Estimates, from a fitted model

Columns: ML-estimated static dielectric constant; ML-estimated formation enthalpy [eV atom⁻¹]; ML-estimated band gap [eV]; ML-estimated volume per atom [Å³/atom]; ML-estimated Young's modulus [GPa]
Ba0.48Sr0.52ZrO3 (Pm-3m) is 49.9, -3.67, 5.1, 14.30, 231
Ga4Ge2S3O7 is 8.0, -1.75, 3.8, 16.44, 86
FeRbBr2Cl is 6.9, -1.44, 2.9, 28.4, 22.5
CaSiPtO5 is 10.9, -2.33, 2.7, 11.88, 153
CoZrSr2Ge2O9 is 13.7, -2.66, 3.1, 13.73, 107
Sb4O7 (C2/m) is 20.3, -1.51, 3.3, 14.52, 91
BeAlPbO5H is 11.3, -2.12, 3.1, 9.78, 178
TiAlP10Ir3O33 is 6.1, -2.22, 2.6, 12.78, 94
CoTaLiO4 is 16.7, -2.47, 3.1, 10.71, 167
PbZr0.57Ti0.43O3 is 261, -2.62, 3.6, 13.66, 110
MnZrK2Br2O9 is 10.5, -1.55, 2.7, 15.89, 51
Ga8Na2O13 is 8.6, -2.23, 4.6, 12.63, 102
FeCsO2 is 12.7, -1.79, 3.1, 18.61, 64
AlTaZrO6 is 23.5, -3.42, 4.8, 11.02, 297
GaYBaO4 is 15.2, -3.17, 5.0, 14.95, 144
Pb0.9Ba0.1MnO3 is 52, -1.73, 1.9, 12.46, 126
GeHRu2O7·3H2O (Aea2) is 8.7, -1.14, 1.9, 9.14, 80
Na3Zn2F7 is 8.4, -2.83, 7.4, 12.18, 64
Pr3AsC2GeO13 is 11.9, -2.59, 5.1, 12.77, 119
SnTaLaO6 is 24.8, -2.98, 4.1, 13.76, 170
SrHf0.1Ti0.9O3 is 273, -3.48, 3.2, 12.02, 264
K1.96Na0.04PtBr4 is 5.6, -1.36, 1.9, 33.9, 17.6
Ba6Fe6O24Sm4Sr3 is 25.9, -2.84, 2.2, 14.78, 146
GdIS is 10.4, -2.05, 3.6, 32.5, 38.0
Si0.87Sn0.13 (Fd-3m) is 12.8, 0.00, 0.9, 21.5, 132
Fe2Cs2Li4O5 is 11.4, -1.81, 2.6, 14.49, 62
K3Br4Cl is 6.1, -1.62, 2.9, 34.6, 14.6
RbNbP2O8 is 11.3, -2.63, 3.9, 15.58, 59
Ta0.4Sb0.6AgO3 is 47.6, -1.61, 2.6, 12.70, 169
CuSrO3 is 28.4, -1.62, 0.80, 11.87, 139
H4CrS2N is 7.2, -0.45, 2.1, 12.52, 39.6
Ni0.7Zn0.3O is 12.1, -1.41, 3.5, 9.43, 202